La3Zr12BiO4 (R3m) by ML-r²SCAN → B 107 GPa
Y3FePt2In3 (P-62m) by ML-r²SCAN → B 97 GPa
LaCu2In (Fm-3m) by ML-r²SCAN → B 79 GPa
Rh2Fe2Al (Cmmm) by ML-r²SCAN → B 194 GPa
YbMg2Bi2 (P-3m1) by ML-r²SCAN+rVV10 → B 40 GPa
Ca2TiRu4Si3 (P-4m2) by ML-r²SCAN → B 130 GPa
Pd3Pt2Ag (P4/mmm) by ML-r²SCAN → B 189 GPa
Dy5Sc4Al5In6 (C2/c) by ML-r²SCAN → B 70 GPa